# Output of a DFT surrogate for real and hypothetical materials (not simulated directly)

[ML-r²SCAN with HSE06's shift] a-Ge₀.₃₁As₀.₃₄Te₀.₃₅ (remark: a learned potential made the glass; this method failed a lab check): estimated Tauc gap = 0.5 eV